Compound & Space group & Method & Result \\
\hline
MnBiSrAsO$_6$ & P2$_1$/c, no. 14 & ML-r2SCAN+U & volume 14.0 Å^3/atom \\
InPb$_2$SbO$_6$ & Fm$\bar{3}$m, no. 225 & ML-DFT-HSE06 & estimated smallest direct gap including spin–orbit coupling (SOC) 3.14 eV \\